Within ML-DD-RSH-CAM, Mn on Ca's site in Cu2CaGeSe4 (I-42m) (remark: further charges may be stable) is found to have a (0/+) CTL above the VBM of 0.07 eV.

O-site Cl in MgNiO2 (P-3m1, #164) was studied in ML-hybrid DFT (HSE06) (remark: further charges may be stable), where its (0/+) CTL above the VBM equals 4.35 eV.

O-site Al in SrAc2MoO6 (P21/c, #14) was studied in ML-r2SCAN with HSE06 band edges (remark: further charges may be stable), where its (0/+) CTL above the VBM equals 1.32 eV.

Within ML-hybrid DFT (HSE06), S-site Cl in CuIn5S8 (C2, #5) (remark: further charges may be stable) is found to have a (0/+) CTL above the VBM of 1.39 eV.

Within ML-r2SCAN with HSE06 band edges, interstitial Bi in K2BiPaO6 (Fm-3m, #225) (remark: further charges may be stable) is found to have a (0/+) CTL above the VBM of 2.71 eV.

Within ML-DD-RSH-CAM, a vacant N site in YIn4N5 (Cmc21, #36) (remark: further charges may be stable) is found to have a (0/+) CTL above the VBM of 1.35 eV.

Within ML-r2SCAN+rVV10 with HSE06 band edges, an As antisite on the Cl site in Ca3AsCl3 (Pm-3m, #221) (remark: further charges may be stable) is found to have a (0/+) CTL above the VBM of 0.44 eV.

Interstitial H in Sr3(PO4)2 (R-3m, #166) was studied in ML-hybrid DFT (HSE06) (remark: further charges may be stable), where its (0/+) CTL above the VBM equals 4.79 eV.